Predictions of a model fitted to DFT (not simulated directly).

tetragonal Ge1 Mg4 Sn3 Sr2 [#115] / ML-r2SCAN / ε2 at 1 eV excluding the intraband (Drude) term 6